Surrogate-model predictions

surrogate r2SCAN run on TiC, vacancy-mediated Ba_C (V_C partner), rock-salt finished: migration energy = 5.1 eV
ML-r2SCAN run on Y2O3 (Ia-3), Mn migration by the vacancy mechanism, bixbyite, on Y's site, paired with a vacancy of Y, charge -4 finished: migration barrier = 2.22 eV
ML-estimated DFT-r2SCAN run on trisilicon tetranitride (Si₃N₄) (P6₃/m, No. 176), vanadium hopping between interstitial positions, β-phase, charge state 0 finished: migration barrier = 0.7 eV
ML-estimated HSE06 run on wurtzite AlN, I interstitial [-1] finished: diffusion barrier = 1.33 eV
ML-predicted r2SCAN run on BeO (P63mc), vacancy-mediated Cu_Be (V_Be partner) in the -3 charge state, wurtzite finished: energy barrier for diffusion (excluding formation) = 1.8 eV
estimated r2SCAN run on C (Fd-3m), Be_i^0, diamond-cubic finished: migration barrier = 1.44 eV
ML-estimated r2SCAN run on HfO2 (P21/c), migration of interstitial Br, monoclinic, charge +3 finished: migration barrier = 2.32 eV
ML-estimated HSE06 run on Al2O3, Te interstitial carrying total charge -2, θ-phase finished: activation energy for migration = 1.42 eV